# Values estimated by a neural network (not simulated directly)

ML-r2SCAN predicts that CoGa3 on diamond(110) has an interfacial energy σ of 3.82 J/m^2.

ML-r2SCAN predicts that YS deposited on β-Ga2O3 (100) has an interfacial energy σ of -3.15 J/m^2.

ML-r2SCAN gives Ta2Si deposited on InAlAs2 (001) an interfacial energy σ of 1.25 J/m^2.

ML-r2SCAN gives Nb deposited on Ga2AsSb (110) an interfacial energy σ of 0.29 J/m^2.

ML-r2SCAN gives MgRh on InGaP2(110) an interfacial energy σ of -0.22 J/m^2.

ML-r2SCAN gives V2H deposited on 4H-SiC (000-1) an interfacial energy σ of 1.38 J/m^2.

ML-r2SCAN predicts that NiAs2 on AlAs(001) has an interfacial energy σ of 1.14 J/m^2.

ML-r2SCAN gives HfC deposited on CdS (10-10) an interfacial energy σ of 0.19 J/m^2.

ML-r2SCAN gives Au5Sn on β-Ga2O3(100) an interfacial energy σ of 0.97 J/m^2.

ML-r2SCAN gives TaAl3 deposited on ZnTe (110) an interfacial energy σ of 1.37 J/m^2.

ML-r2SCAN predicts that Hf2Cu deposited on Ga2AsP (110) has an interfacial energy σ of -0.20 J/m^2.

ML-r2SCAN predicts that Ti2AlN deposited on diamond (110) has an interfacial energy σ of 1.66 J/m^2.